Calculated results with some random noise added

With approximate HSE06, we obtain for an interstitial H atom and Nb occupying one Zr site on neighbouring sites in baddeleyite (ZrO2) a depth of the 0/-1 level below the CBM of 0.73 eV.
With approximate HSE06, we obtain for Y substituting for Zr in Hf0.5Zr0.5O2 in hafnia's polar orthorhombic form, with Hf and Zr in alternate (001) planes (remark: the host may rearrange around Y_Zr(+1)) a depth of the +1/0 level below the CBM of 5.47 eV.
With approximate HSE06, we obtain for the first-neighbour pair formed by an extra H atom between lattice sites and substitutional C on the N site in sinoite (Si2N2O) (remark: C_N–H_i(-2) is lower with its parts further apart) a CBM-referenced depth of ε(0/-2) of 0.61 eV.